We used a machine-learned model to estimate what the named method would give for every value below; these are not calculations or measurements. Some random noise has been added.

The predicted interfacial segregation energy (energy at the preferred interface site, taking the semiconductor interior as zero) for the Zn_Si substitutional defect at the plane of contact between Cr₃Si and Si(100) (remark: an idealized interface), using ML-r²SCAN, is -2.3 eV.
For the segregation energy (minimum dopant energy over interface sites minus its energy within the semiconductor) of interstitial Mo sitting between the RhGe film and the Si(100) surface (remark: an idealized interface), ML-r²SCAN yields -2.8 eV.
The value we adopt for the ML-r²SCAN solute segregation energy (energy with the dopant at its preferred interface site less that with it in the semiconductor) of interstitial O at an interface site in the Li/Si(111) stack (remark: an idealized interface) is about -2.6 eV.
Note that the ML-r²SCAN interfacial segregation energy (energy at the preferred interface site, taking the semiconductor interior as zero) for Gd on Si(100) with the Ga-on-Si substitution at the interface (remark: an idealized interface) is about -1.21 eV.
The ML-r²SCAN number for the interface segregation energy (referenced to the dopant inside the semiconductor, negative if the best interface site attracts it) of an interstitial Hf atom at the buried interface of PtGa₂-covered Ge(111) (remark: an idealized interface) is -3.2 eV.
Method: ML-r²SCAN; property: minimum segregation energy (interface minus semiconductor interior, at the most favourable site); structure: substitutional P on the Si site sitting between the Pd₃Pb film and the SiGe(100) surface (remark: an idealized interface); value: about -0.7 eV.
For one Hf atom in an interstitial position where ScCu (relaxed from COD 1523972) meets Si(100) (remark: an idealized interface), ML-r²SCAN gives the best-site segregation energy as about -2.8 eV.
The entry for the CaGe/Si(100) interface with one B atom in an interstitial position (remark: an idealized interface) records the ML-r²SCAN best-site segregation energy (interface minus semiconductor interior) as -2.57 eV.
